ML-r²SCAN+rVV10 gives Pbam Ru5Si3(110) on R-3m CdCN2(11-20) (remark: this method failed a lab check) a work of separation of 1.74 J/m². ML-r²SCAN+rVV10 predicts that R-3m RbLuSe2(11-20) on R3m InGaZnO4(11-20) (remark: this method failed a lab check) has a work of separation of 1.07 J/m². ML-r²SCAN+rVV10 gives a film of trigonal HfSe₂(0001) on tetragonal NbO₂(100) (remark: this method failed a lab check) a work of separation of 0.39 J/m². ML-r²SCAN+rVV10 predicts that a film of tetragonal Bi₂O₂Te(103) on rhombohedral InSe(0001) (remark: this method failed a lab check) has a work of separation of 0.29 J/m². ML-r²SCAN+rVV10 predicts that a film of rhombohedral Ga₇Te₁₀(011̄2) on SiO₂(001) (I4̄2d) (remark: this method failed a lab check) has a work of separation of 1.24 J/m². ML-r²SCAN+rVV10 gives R-3m SrCN2(11-20) on I4/mmm Sr2TiO4(001) (remark: this method failed a lab check) a work of separation of 0.87 J/m². ML-r²SCAN+rVV10 gives a film of tetragonal AgGaS₂(101) on tetragonal WSi₂(101) (remark: this method failed a lab check) a work of separation of 1.44 J/m². ML-r²SCAN+rVV10 predicts that a film of rhombohedral MgAl₂Se₄(0001) on cubic InP(100) (remark: this method failed a lab check) has a work of separation of 0.28 J/m². ML-r²SCAN+rVV10 predicts that a film of SiO₂(101) (P4₁2₁2) on NaCl-type HoN(100) (remark: this method failed a lab check) has a work of separation of 2.22 J/m². ML-r²SCAN+rVV10 gives a film of orthorhombic CsCuO(100) on orthorhombic Ag₂O₃(010) (remark: this method failed a lab check) a work of separation of 1.78 J/m². ML-r²SCAN+rVV10 predicts that a film of orthorhombic TiGe₂(001) on fcc Cu(110), coincidence cell 2 (remark: this method failed a lab check) has a work of separation of 2.95 J/m². ML-r²SCAN+rVV10 predicts that a film of tetragonal SrO₂(001) on chalcopyrite MgGeP₂(001) (remark: this method failed a lab check) has a work of separation of 1.50 J/m².